At the ML-r2SCAN level, MnPdPtCu in I-4m2 (remark: probably metallic, and in good metals electrons carry most of the heat) shows a theoretical minimum κ<sub>L</sub> of 0.9 W m⁻¹ K⁻¹. According to ML-r²SCAN+rVV10, La4BiS3 in I4/mmm (remark: probably metallic, and in good metals electrons carry most of the heat) has a theoretical minimum κ<sub>L</sub> of 0.56 W m⁻¹ K⁻¹. At the ML-r²SCAN+rVV10 level, Ag<sub>2</sub>TmErTe<sub>4</sub> in P-1 shows a theoretical minimum κ<sub>L</sub> of 0.38 W m⁻¹ K⁻¹. At the ML-r2SCAN level, Mn<sub>23</sub>Sm<sub>6</sub> in Fm-3m (remark: probably metallic, and in good metals electrons carry most of the heat) shows a theoretical minimum κ<sub>L</sub> of 0.81 W m⁻¹ K⁻¹. At the ML-r²SCAN+rVV10 level, BaAg<sub>2</sub>GeTe<sub>4</sub> in I-42m shows a theoretical minimum κ<sub>L</sub> of 0.32 W m⁻¹ K⁻¹. At the ML-r2SCAN level, Mo<sub>5</sub>NbSb<sub>2</sub> in P-4m2 (remark: probably metallic, and in good metals electrons carry most of the heat) shows a theoretical minimum κ<sub>L</sub> of 1.1 W m⁻¹ K⁻¹. According to ML-r2SCAN, V<sub>2</sub>Cu<sub>3</sub>NiO<sub>8</sub>Cl<sub>2</sub> in Ibam has a theoretical minimum κ<sub>L</sub> of 1.2 W m⁻¹ K⁻¹. At the ML-r2SCAN level, Rb3YAm3N6 in P4/mmm (remark: probably metallic, and in good metals electrons carry most of the heat) shows a theoretical minimum κ<sub>L</sub> of 0.66 W m⁻¹ K⁻¹. At the ML-r2SCAN level, MgInGaGePd<sub>10</sub> in P4/mmm (remark: probably metallic, and in good metals electrons carry most of the heat) shows a theoretical minimum κ<sub>L</sub> of 0.78 W m⁻¹ K⁻¹. According to ML-r2SCAN, Mo<sub>3</sub>Co<sub>2</sub>Fe<sub>10</sub>Al<sub>7</sub>Nb in P3m1 (remark: probably metallic, and in good metals electrons carry most of the heat) has a theoretical minimum κ<sub>L</sub> of 1.4 W m⁻¹ K⁻¹. According to ML-r²SCAN+U, ZnBaO<sub>3</sub> in R-3 has a theoretical minimum κ<sub>L</sub> of 0.9 W m⁻¹ K⁻¹. At the ML-r2SCAN level, Sr8Mn3Si5Ru3C5 in C2/m (remark: probably metallic, and in good metals electrons carry most of the heat) shows a theoretical minimum κ<sub>L</sub> of 0.77 W m⁻¹ K⁻¹. At the ML-r2SCAN level, LiEu4B3As6 in Im-3m (remark: probably metallic, and in good metals electrons carry most of the heat) shows a theoretical minimum κ<sub>L</sub> of 0.64 W m⁻¹ K⁻¹. At the ML-r2SCAN level, IrTcHf<sub>2</sub> in Fm-3m (remark: probably metallic, and in good metals electrons carry most of the heat) shows a theoretical minimum κ<sub>L</sub> of 0.9 W m⁻¹ K⁻¹. At the ML-r2SCAN level, Al<sub>3</sub>CoC<sub>6</sub>N<sub>6</sub> in P-31m shows a theoretical minimum κ<sub>L</sub> of 1.5 W m⁻¹ K⁻¹. According to ML-r2SCAN, AlSi3N5 in P21 has a theoretical minimum κ<sub>L</sub> of 2.8 W m⁻¹ K⁻¹.